None of the values below was calculated or measured; each is a machine-learned estimate of what the named method would yield. Some random noise has been added.

Method: ML-predicted r2SCAN; property: relaxed work of separation (impurity left on the energetically preferred surface); structure: Ti(0001)/Ti-ended Ti5Si3(10-11) (Mn5Si3 structure) with 12.3 atoms of Mn per square nanometre between film and substrate (remark: not checked against measurements); value: 4.85 J/m2.
In the ML-predicted r2SCAN+rVV10 description of the Ag(111)/B-ended TaB2(0001) (aluminium diboride structure) boundary decorated with 3.5 atoms of Cl per square nanometre (remark: this method has passed no lab check, and failed one on pairs that react), the relaxed interfacial work of separation is about 1.1 J/m².
Method: ML-predicted r2SCAN; property: segregation energy (minimum dopant energy over interface sites minus its energy within the semiconductor); structure: the Na interstitial at the interface between TaIr3 and Si(110) (remark: an idealized interface); value: about -1.77 eV.
This section concerns a single As atom replacing Sb in the first coordination shell of substitutional F on the Sb site in zinc-blende GaSb, whose pair binding strength (energy by which the neutral pair lies below its separate neutral constituents) in ML-predicted HSE06 is about 0.2 eV.
ML-predicted HSE06 binding energy for a complex of Be occupying one Te site and the Na_Te substitutional defect at nearest-neighbour separation in monolayer MoTe2 (remark: all defects neutral): 0.40 eV.
Question: For Bi occupying one Si site at the plane of contact between Al and SiGe(110) (remark: an idealized interface), what is the interfacial dopant segregation energy in ML-predicted r2SCAN? Answer: -1.1 eV.
ML-predicted r2SCAN+rVV10 predicts the impurity-modified work of separation for the Sb(0001)/A-type sesquioxide-type La2O3(0001) junction incorporating 13.3 S atoms per square nanometre (remark: this method failed a lab check: a work of adhesion's change between two substrates) to be about 0.2 J/m².
Evaluating the complex binding energy (sum of the two neutral formation energies minus that of the neutral pair) for a complex of substitutional Al on the Mo site and Ta substituting for Mo at nearest-neighbour separation in MoS2 (P63/mmc) with ML-predicted HSE06 gives -0.2 eV.
At the ML-predicted HSE06 level, the defect-pair binding energy (all species neutral, positive for attraction) for substitutional Sn on the Ga site directly beside the Si_O substitutional defect in β-Ga2O3 is about 0.61 eV.
As for the RhSi (FeSi type)/Si(110) interface with one C atom in place of a host Si atom (remark: an idealized interface), the segregation energy (energy change on moving the dopant from inside the semiconductor to its most stable interface site) with ML-predicted r2SCAN comes out at 0.1 eV.
